* GaNi3SeS3 in C2/m: ML-r2SCAN+rVV10 C44 28.0 GPa
* HgZnSe2 in P-4m2, No. 115: ML-DFT-r2SCAN ratio of bulk modulus to shear modulus 3.08
* amorphous Ge0.05Sb0.24Se0.71: ML-r2SCAN+rVV10 (remark: a learned potential made the glass) average distance between bonded atoms 2.550 Å
* Ag2Ga2TeSe3 in C2, N on Te's site, in the growth that favours it most: ML-r2SCAN+rVV10 with HSE06 band edges (remark: further charges may be stable) E_form at the VBM (q = 0) 3.09 eV